These calculated values have been blurred a little, so none is exact

Crystal & Symmetry & System & Functional & Remark & Result \\
\hline
hexagonal GaN & - & Be on Ga's site next to interstitial H & approximate HSE06 & - & binding energy (positive if they attract) (Be_Ga(-1) + H_i(+1) → Be_Ga–H_i(0)) 1.25 eV \\
antiferrodistortive SrTiO3 & - & Mg at a site normally held by Ti in the first coordination shell of the Mg-on-Ti substitution & approximate HSE06 & sensitive to the host's soft mode; the perfect host can distort, which the reference lacks; the host may rearrange around Mg_Ti–Mg_Ti(0); the host may rearrange around Mg_Ti(0) & binding energy for E_F pinned at the host's own trapped hole's level 0.12 eV \\
bixbyite Sc2O3 & - & V_O vacancy beside a fluorine atom occupying an oxygen site & approximate HSE06 & - & pair binding energy (F_O(0) + v_O(0) → F_O–v_O(0)) -0.06 eV \\
silicon & - & C on Si's site next to interstitial N & approximate HSE06 & - & energy released by the reaction C_Si(0) + N_i(+1) → C_Si–N_i(+1) 0.58 eV \\
monoclinic ZrO2 & - & Ca on Zr's site next to Sc on Zr's site & approximate HSE06 & the host may rearrange around Ca_Zr–Sc_Zr(0); the host may rearrange around Ca_Zr(0) & binding energy for Ca_Zr(0) + Sc_Zr(0) → Ca_Zr–Sc_Zr(0) 0.26 eV \\
4H-SiC & - & single Al atom replacing Si and O at an interstitial site side by side & approximate HSE06 & - & binding energy associated with Al_Si(-1) + O_i(0) → Al_Si–O_i(-1) 0.51 eV \\
wurtzite ZnO & - & Li substituting for Zn next to S at an O site & approximate HSE06 & a level of Li_Zn(0) may be missing; Li_Zn probably holds its hole too weakly here & binding energy (positive if they attract) (between neutral defects) 0.73 eV \\
HfSiO4 & I41/amd & Al on Si's site next to N on O's site & approximate HSE06 & - & binding energy in the neutral charge state 1.1 eV \\